| compound | functional | remark | unrelaxed interfacial separation energy per unit area [J/m2] |
|---|---|---|---|
| amorphous ZrO2 covered by Ti3Zn | ML-DFT-r2SCAN | a learned potential made the glass | 4.0 |
| Ni3La on amorphous HfO2 | ML-DFT-r2SCAN | a learned potential made the glass | 2.5 |
| amorphous HfSiO4 covered by Ga3Pd | ML-DFT-r2SCAN | a learned potential made the glass | 0.3 |
| amorphous Al2O3 covered by crystalline Zr3Sc, interfacial oxygen 2 nm⁻² | ML-DFT-r2SCAN | a learned potential made the glass | 3.7 |
| amorphous HfO2 covered by crystalline Ni3Ir, interfacial oxygen 7 nm⁻² | ML-DFT-r2SCAN | a learned potential made the glass | 2.0 |
| amorphous ZrO2 covered by Sc3Be | ML-DFT-r2SCAN | a learned potential made the glass | 4.9 |
| amorphous HfO2 covered by RuPt | ML-DFT-r2SCAN | a learned potential made the glass | 1.8 |
| amorphous HfSiO4 covered by Ba3Ca | ML-DFT-r2SCAN | a learned potential made the glass | 2.7 |
| crystalline TiYC2 on amorphous SiO2 | ML-DFT-r2SCAN | a learned potential made the glass | 2.8 |
| largely disordered Mo3Ti on amorphous HfSiO4 with 7 O/nm² between them | ML-DFT-r2SCAN | a learned potential made the glass | 1.8 |
| amorphous ZrO2 covered by GaV | ML-DFT-r2SCAN | a learned potential made the glass | 1.1 |
| amorphous SiO2 covered by Ru3Ta | ML-DFT-r2SCAN | a learned potential made the glass | 1.2 |
| amorphous SiO2 covered by Al3Pt | ML-DFT-r2SCAN | a learned potential made the glass | 0.9 |
| amorphous HfO2 covered by AlZn | ML-DFT-r2SCAN | a learned potential made the glass | 1.9 |
| amorphous ZrO2 covered by crystalline NbScC2, interfacial oxygen 4.5 nm⁻² | ML-DFT-r2SCAN | a learned potential made the glass | 4.1 |
| amorphous SiO2 covered by ReZr | ML-DFT-r2SCAN | a learned potential made the glass | 2.6 |